Task: estimate the ML-HSE result for Br(O) in MgZn2O3 (magnesium zinc oxide) (Imm2, no. 44) (remark: further charges may be stable).
Answer: transition level above valence band (+1/0) 3.20 eV

Q: What does ML-HSE give for Nb(Hf) in RbHfF5 (rubidium hafnium fluoride) (Cmce, no. 64) (remark: further charges may be stable)?
A: The transition level above valence band (+1/0) is 5.12 eV.

Task: estimate the ML-HSE result for Sr(Zn) in zinc dibromide (P42/mnm, no. 136) (remark: further charges may be stable).
Answer: transition level above valence band (+1/0) 0.32 eV

Task: estimate the ML-HSE result for Cl(S) in RbPt2S3 (rubidium platinum sulfide) (R-3m, no. 166) (remark: further charges may be stable).
Answer: transition level above valence band (+1/0) 1.17 eV

Q: What does ML-HSE give for Ta on N's site in ZnTa2N4 (I-42d) (remark: further charges may be stable)?
A: The transition level above valence band (+1/0) is 2.30 eV.

Q: What does ML-r²SCAN with HSE06 band edges give for F on O's site in Ba8Sr4Ta3Rh3O24 (Cmmm) (remark: further charges may be stable)?
A: The transition level above valence band (+1/0) is 2.21 eV.

Q: What does ML-r²SCAN with HSE06 band edges give for H(i) in Ba3Nb2O18P4 (P-1, no. 2) (remark: further charges may be stable)?
A: The transition level above valence band (+1/0) is 3.51 eV.

Task: estimate the ML-HSE result for F on O's site in AgCuAl2O4 (P-6m2) (remark: further charges may be stable).
Answer: transition level above valence band (+1/0) 2.06 eV

Q: What does ML-r²SCAN with HSE06 band edges give for Cr(In) in wolframite-type indium niobate (remark: further charges may be stable)?
A: The transition level above valence band (+1/0) is 1.99 eV.

Task: estimate the ML-HSE result for La on Lu's site in LuI3 (P-31m) (remark: further charges may be stable).
Answer: transition level above valence band (+1/0) 0.02 eV

Task: estimate the ML-HSE result for Bi(In) in BiInSe3 (bismuth indium selenide) (Pnma, no. 62) (remark: further charges may be stable).
Answer: transition level above valence band (+1/0) 0.29 eV

Task: estimate the ML-DD-RSH-CAM result for Va(Si) in Ca3SiO (Imma, no. 74) (remark: further charges may be stable).
Answer: transition level above valence band (+1/0) 0.54 eV

Task: estimate the ML-HSE result for Ga(Se) in Sb2TeSe2 (R3m, no. 160) (remark: further charges may be stable).
Answer: transition level above valence band (+1/0) 0.39 eV

Q: What does ML-DD-RSH-CAM give for Mg on Al's site in Al2Ge2O7 (P-1) (remark: further charges may be stable)?
A: The transition level above valence band (+1/0) is 1.18 eV.

Q: What does ML-HSE give for Sb(Sn) in stannous oxide (P4/nmm, no. 129) (remark: further charges may be stable)?
A: The transition level above valence band (+1/0) is 0.23 eV.

Q: What does ML-HSE give for Va(O) in LaCuO2 (lanthanum copper oxide) (R-3m, no. 166) (remark: further charges may be stable)?
A: The transition level above valence band (+1/0) is 1.74 eV.

Q: What does ML-HSE give for O vacancy in SrMgSnO4 (Pmc21) (remark: further charges may be stable)?
A: The transition level above valence band (+1/0) is 2.96 eV.

Q: What does ML-HSE give for Sc(O) in K2Na4Be2O5 (potassium sodium beryllium oxide) (P42/mnm, no. 136) (remark: further charges may be stable)?
A: The transition level above valence band (+1/0) is 2.89 eV.

Task: estimate the ML-HSE result for La(Hg) in HgBeSn2Sb4 (mercury beryllium tin antimonide) (I-4, no. 82) (remark: further charges may be stable).
Answer: transition level above valence band (+1/0) 0.34 eV

Q: What does ML-r²SCAN+rVV10 with HSE06 band edges give for Va(Al) in SnAl2TiGeTe8 (P-1, no. 2) (remark: further charges may be stable)?
A: The transition level above valence band (+1/0) is 0.25 eV.

Task: estimate the ML-HSE result for Br(Se) in gallium(II) selenide (R3m, no. 160) (remark: further charges may be stable).
Answer: transition level above valence band (+1/0) 1.30 eV

Q: What does ML-DD-RSH-CAM give for Ca(Na) in sodium tetrahydroborate (P42/nmc, no. 137) (remark: further charges may be stable)?
A: The transition level above valence band (+1/0) is 7.98 eV.

Q: What does ML-HSE give for Mg(Cu) in La2CuGaSe5 (lanthanum copper gallium selenide) (Cmc21, no. 36) (remark: further charges may be stable)?
A: The transition level above valence band (+1/0) is 1.37 eV.

Q: What does ML-HSE give for Va(S) in Na2Zn5S6 (sodium zinc sulfide) (P-4m2, no. 115) (remark: further charges may be stable)?
A: The transition level above valence band (+1/0) is 1.72 eV.